Estimates for ideal, clean interfaces

a NdTe(100) [Fm-3m]/CuSe2(101) [Pnnm] junction was studied in surrogate r2SCAN+rVV10, where its work of interfacial separation equals 1.47 J m-2.

I-42m Cu2CdSnTe4(001) on Pm-3m Na3OCl(100) was studied in surrogate r2SCAN+rVV10, where its work of interfacial separation equals 0.84 J m-2.

P42/mnm MgSb2O6(100) on Fm-3m NaH(100) was studied in surrogate r2SCAN+rVV10, where its work of interfacial separation equals 0.58 J m-2.

a NbFeSb(110) [F-43m]/BiSe2(100) [C2/m] junction was studied in surrogate r2SCAN+rVV10, where its work of interfacial separation equals 2.58 J m-2.

Within surrogate r2SCAN+rVV10, a Pd(100) [Fm-3m]/CuAlS2(101) [I-42d] junction (remark: this method failed a lab check: work of separation) is found to have a work of interfacial separation of 1.88 J m-2.

Within surrogate r2SCAN+rVV10, Pm-3m NbRh3(111) on I4/mcm TiSb2(112) is found to have a work of interfacial separation of 3.31 J m-2.

a WSi2(101) [I4/mmm]/RuAl2(001) [Fddd] junction was studied in surrogate r2SCAN+rVV10 (remark: this method failed a lab check: work of separation), where its work of interfacial separation equals 3.23 J m-2.

Within surrogate r2SCAN+rVV10, an YSe(100) [Fm-3m]/Zn(0001) [P63/mmc] junction is found to have a work of interfacial separation of 1.17 J m-2.

C2/m CuAl(001) on Fm-3m LuS(100) was studied in surrogate r2SCAN+rVV10, where its work of interfacial separation equals 1.94 J m-2.

Within surrogate r2SCAN+rVV10, a Ta2Se(001) [P4/nmm]/Pt2Ge3(201) [Pnma] junction is found to have a work of interfacial separation of 0.71 J m-2.

Within surrogate r2SCAN+rVV10, an ErMg(111) [Pm-3m]/FePt(100) [P4/mmm] junction is found to have a work of interfacial separation of 3.9 J m-2.

Within surrogate r2SCAN+rVV10, a VIr3(111) [Pm-3m]/Ca(100) [Fm-3m] junction is found to have a work of interfacial separation of 2.71 J m-2.

Within surrogate r2SCAN+rVV10, a Pt2Si(112) [I4/mmm]/BaSiF6(11-20) [R-3m] junction (remark: this method failed a lab check: work of separation) is found to have a work of interfacial separation of 0.28 J m-2.

Within surrogate r2SCAN+rVV10, a Ti2C(100) [Fd-3m]/Ti8C5(01-12) [R-3m] junction is found to have a work of interfacial separation of 4.56 J m-2.

Within surrogate r2SCAN+rVV10, Pnma NiGe(011) on P-62m TaN(10-10) is found to have a work of interfacial separation of 3.24 J m-2.

a Ru5Si3(110) [Pbam]/GeTe(111) [Fm-3m] junction was studied in surrogate r2SCAN+rVV10 (remark: this method failed a lab check: work of separation), where its work of interfacial separation equals 2.23 J m-2.

a ZnTiO3(10-14) [R-3]/Sr3Ti2O7(001) [I4/mmm] junction was studied in surrogate r2SCAN+rVV10, where its work of interfacial separation equals 1.12 J m-2.

Within surrogate r2SCAN+rVV10, C2221 Y3TaO7(010) on Fm-3m Ar(100) is found to have a work of interfacial separation of 0.18 J m-2.

Within surrogate r2SCAN+rVV10, a Zr3Te(110) [I-4]/SrTiN2(001) [P4/nmm] junction (remark: this method failed a lab check: work of separation) is found to have a work of interfacial separation of 2.03 J m-2.

Fm-3m KI(110) on F-43m CdS(110) was studied in surrogate r2SCAN+rVV10, where its work of interfacial separation equals 0.35 J m-2.

Within surrogate r2SCAN+rVV10, a LuS(100) [Fm-3m]/LaGa2(10-12) [P6/mmm] junction is found to have a work of interfacial separation of 1.33 J m-2.

a TaO2(110) [P42/mnm]/TiSi2(010) [Cmcm] junction was studied in surrogate r2SCAN+rVV10, where its work of interfacial separation equals 2.25 J m-2.

Ca(001) in contact with rock salt-type BaO(110) was studied in surrogate r2SCAN+rVV10 (remark: this method failed a lab check: a work of adhesion's change between two substrates), where its work of separation (WoS) equals 1.02 J m-2.

Within surrogate r2SCAN+rVV10, Bi(0001) in contact with rutile-type OsO2(110) (remark: this method has passed no lab check, and failed one on pairs that react) is found to have a work of separation (WoS) of 0.98 J m-2.